Machine-learning estimates, not calculations

orthorhombic YF3(010)/cubic CsH(100) stack
functional: ML-r2SCAN+rVV10
interface separation energy: 0.3 J/m2

P6322 BaAl2O4(10-10) on R-3m CdCl2(0001)
functional: ML-r2SCAN+rVV10
interface separation energy: 0.3 J/m2

orthorhombic SrZrO3(001)/cubic RuSi(110) stack
functional: ML-r2SCAN+rVV10
interface separation energy: 1.7 J/m2

P63/mmc Tm(0001) on Im-3m Li(110)
functional: ML-r2SCAN+rVV10
interface separation energy: 1.6 J/m2